Machine-learning estimates, not calculations

Formula	Theory	Remark	Work of separation [J/m²]
YPt3(100) (Pm-3m)/InTe(100) (Fm-3m) stack	surrogate r²SCAN+rVV10	-	2.1
Ge(100) (Fd-3m)/NaYS2(0001) (R-3m) stack	surrogate r²SCAN+rVV10	-	0.4
Ni(001) on BeAl2O4(100) (olivine structure)	surrogate r²SCAN+rVV10	this method failed a lab check: a work of adhesion's change between two substrates	1.9
Co2B(101) (I4/mcm)/MgAl2Se4(0001) (R-3m) stack	surrogate r²SCAN+rVV10	this method failed a lab check: work of separation	0.6